LuTeCl (Pmmn) by ML-r2SCAN+rVV10 → formation energy -2.0 eV per atom
monoclinic AlGaTe2 (Cm, #8) by ML-r2SCAN+rVV10 → average LTC at 300 K excluding isotope scattering, from r2SCAN Boltzmann transport calculations 8 W/mK
La(111) coating on lithium niobate-type LiNbO3(11−20) by ML-r2SCAN+rVV10 with HSE06 band edges → ΦBn 0.6 eV
orthorhombic Cs3CuWS5 (Pnma, #62), (110) surface plane by ML-r2SCAN+rVV10 → γ_surf 0.2 J m-2
Cr(110) coating on ilmenite-type MgTiO3(0001) by ML-r2SCAN+rVV10 (remark: this method failed a lab check) → work of separation W_sep 1.3 J m-2
triclinic HfZrBr2N2O14 (P1, #1) by ML-r2SCAN+rVV10 and PBEsol+U → static dielectric constant κ 9
monoclinic CaMn8S16 (C2/m, #12), (311) surface plane by ML-PBEsol → workfunction 5.6 eV
monolayer HfS2 on As(01-12) by ML-r2SCAN+rVV10 with HSE06 band edges (remark: this method failed a lab check) → ΦBn 0.3 eV
amorphous Si51Ta41In8 oxide by ML-r2SCAN with HSE06's shift (remark: a learned potential made the glass; this method failed a lab check) → estimated Tauc optical gap 5.1 eV
2L-CaBr2(H2O)2 by ML-r2SCAN+rVV10 (remark: this method failed a lab check) → ideal work of separation 0.37 J m-2
orthorhombic MgRuO4 (Pnc2, #30), (010) surface plane by ML-r2SCAN → workfunction 6.4 eV
orthorhombic Sc6GaNi (Amm2, #38) by ML-r2SCAN → estimated VBM–CBM gap 0.0 eV